Surrogate-model predictions

compound, space group, case, functional, remark, result
diamond cubic Si, Fd-3m, "Se on Si's site next to interstitial vanadium (V, which isn't a vacancy)", ML-HSE06, shallow levels aren't counted, transition level above valence band (+1/0) 0.97 eV
4H-SiC, -, Mn on C's site next to interstitial K, estimated HSE06, -, binding energy (positive if they attract) (between neutral defects) 2.02 eV
baddeleyite-type HfO2, -, Si_Hf–Li_i center, ML-predicted HSE06, -, binding energy (positive if they attract) (Si_Hf(0) + Li_i(+1) → Si_Hf–Li_i(+1)) 0.9 eV
zinc-blende ZnS, No. 216, F_S–Va_Zn center, ML-HSE06, shallow levels aren't counted, transition level above valence band (+1/-1) 0.58 eV